Approximate values from a learned model for possibly hypothetical materials (not first-principles results)

## BeB₂S₄ (space group No. 82)
ML-r²SCAN and r²SCAN+rVV10 results
ε_inf: 6.00

## zinc molybdate (space group No. 142)
ML-r²SCAN0 results
ε_inf: 3.42

## Ce₃S₅ (space group No. 5)
ML-r²SCAN+rVV10 results
formation energy: -2.29 eV atom⁻¹

## Sr₂AgO₂F (space group No. 62)
ML-r2SCAN results
average electron effective mass: 0.97 mₑ